ML-r2SCAN+rVV10 gives 1L PtTe$_{2}$ in contact with Ru(11$\bar{2}$0) an unrelaxed interfacial cleavage energy of 3.17 J/m².
ML-hybrid DFT (HSE06) predicts that Te$_{0.53}$Ge$_{0.38}$Si$_{0.09}$ glass (remark: a learned potential made the glass) has an estimated band gap E$_{g}$ excluding band-tail states of 1.32 eV.